Surrogate-model predictions for known or invented materials:

ErZn<sub>3</sub>P<sub>3</sub> (space group No. 194) (temperature: 300 K) was studied in ML-r2SCAN+rVV10, where its lattice thermal conductivity κ<sub>l</sub> in the absence of isotopic disorder equals 4.4 W/mK.
Within ML-HSE, ditin trioxide (Sn<sub>2</sub>O<sub>3</sub>) (space group No. 111) is found to have an estimated band gap of 2.39 eV.
Y<sub>0.5</sub>Bi<sub>0.5</sub>Ga<sub>0.25</sub>Lu<sub>0.75</sub>O<sub>3</sub>/LaGaO<sub>3</sub> (substrate: SrTiO<sub>3</sub>(001)) was studied in an ML model of a dielectric-dependent hybrid+SOC (remark: this method failed a lab check), where its VBO (first layer − the second layer) equals 1.32 eV.
Within ML-r²SCAN, amorphous hafnium magnesium oxynitride (Mg/(Hf+Mg) = 0.12, N/(N+O) = 0.49) (remark: a learned potential made the glass) is found to have a static k value of 23.8.
Within ML-r²SCAN, a Zr<sub>3</sub>Au/BP(110) Schottky junction is found to have an interfacial energy γ of 0.13 J/m2.
Within ML-HSE, RaSi<sub>3</sub>GeO<sub>9</sub> (space group No. 1) is found to have an optical permittivity ε<sub>opt</sub> of 2.65.
Na<sub>2</sub>O(111) (antifluorite structure) with an Y(0001) overlayer was studied in ML-r2SCAN+rVV10 with HSE06 band edges, where its Schottky barrier to the conduction band equals 0.81 eV.
Within ML-r2SCAN+rVV10, SnSe<sub>2</sub> monolayer on a Tl(0001) electrode is found to have a work of separation without relaxation of 0.75 J/m2.